Estimated by a model fitted to DFT

α-Al2O3, nearest-neighbor pair of a Ni interstitial and a Mo atom occupying an Al site
functional: ML-predicted HSE06
binding energy (attraction positive) for Mo_Al(+1) + Ni_i(+2) → Mo_Al–Ni_i(+3): -0.67 eV

monoclinic HfO2, 1NN complex of Cr at an interstitial site with one Mg atom in place of a host Hf atom
functional: surrogate HSE06
fixed-charge binding energy (q = +1): 2.57 eV

wurtzite GaN, one Co atom in an interstitial position next to a single Ag atom replacing Ga
functional: ML-predicted HSE06
binding energy of the complex formed via Ag_Ga(-2) + Co_i(+1) → Ag_Ga–Co_i(-1): 1.55 eV

alpha-quartz SiO2, nearest-neighbour pair of one B atom in place of a host Si atom and one Cu atom in an interstitial position
functional: surrogate HSE06
binding energy of the pair in charge state +1: 2.52 eV

4H-SiC, Ge replacing a C atom next to a vacant Si site
functional: estimated HSE06
energy gain upon Ge_C(0) + v_Si(-2) → Ge_C–v_Si(-2): 2.78 eV